Estimated by a model fitted to DFT

{"compound": "monoclinic HfO2", "system": "P on the Hf site next to a Fe atom at an interstitial site", "method": "surrogate HSE06", "complex binding energy with E_F at mid-gap [eV]": 0.72}